Machine-learning estimates:

ML-r2SCAN run on tetragonal AgCl₂Li [I4̄2d, #122], neutral missing Cl atom (v_Cl), chlorine chemical potential at its upper limit finished: E_form = 3.48 eV
ML-r2SCAN run on LuGaO3 [Pnma], neutral Lu vacancy, Lu-rich finished: E_form = 14.24 eV
ML-r2SCAN run on trigonal As₂K₂O₈Pt [P3̄, #147], neutral missing O atom (v_O), oxygen chemical potential at its upper limit finished: E_form = 1.93 eV
ML-r2SCAN run on triclinic CoCu₇ [P1, #1], neutral missing Co atom (v_Co), cobalt chemical potential at its upper limit finished: E_form = 0.82 eV
ML-r2SCAN run on orthorhombic B₁₀Mo₆Ni₃₅Y₉ [Ima2, #46], neutral missing Ni atom (v_Ni), nickel chemical potential at its upper limit finished: E_form = 0.73 eV
ML-r2SCAN run on Ti3NiAl2S [Fd-3m], neutral Al vacancy, Al-rich finished: E_form = 3.09 eV
ML-r2SCAN run on rhombohedral GeO₁₁P₃Ru [R3̄c, #167], neutral missing Ge atom (v_Ge), germanium chemical potential at its upper limit finished: E_form = 6.08 eV
ML-r2SCAN run on triclinic H₁₇C₂₀SBr₂N₃ [P1̄, #2], neutral missing N atom (v_N), nitrogen chemical potential at its upper limit finished: E_form = 1.35 eV
ML-r2SCAN run on orthorhombic AlN₄TaTi [Pmma, #51], neutral missing N atom (v_N), nitrogen chemical potential at its upper limit finished: E_form = 1.21 eV
ML-r2SCAN run on tetragonal InSn₃Sr [I4mm, #107], neutral missing Sn atom (v_Sn), tin chemical potential at its upper limit finished: E_form = 0.05 eV
ML-r2SCAN run on hexagonal B₂Cu₃Sr [P6₄22, #181], neutral missing Cu atom (v_Cu), copper chemical potential at its upper limit finished: E_form = 1.10 eV
ML-r2SCAN+rVV10 run on Mg4Hg3Te3O4 [P42/mbc], neutral Mg vacancy, Mg-rich finished: E_form = 5.66 eV